Estimates, from a fitted model

# ML-estimated formation enthalpy [eV/at.]; ML-estimated hardness [gigapascals]; ML-estimated atomic volume [Å³]; ML-estimated Debye temperature [K]
Mg3SrSi2O9 is -3.24, 8.1, 11.66, 615
LaCo0.98Zn0.02O2.992 is -2.58, 9.1, 11.15, 412
P5Sb4 is -0.03, 2.75, 23.6, 251
CSr2 is -0.01, 1.93, 29.7, 215
Cu7Rb3 is 0.11, 1.68, 25.1, 172
NiO3Si is -2.38, 9.7, 10.12, 663
LuMn5 is -0.12, 5.3, 15.01, 341
Ba3Sn2Te7 is -1.13, 1.45, 37.9, 147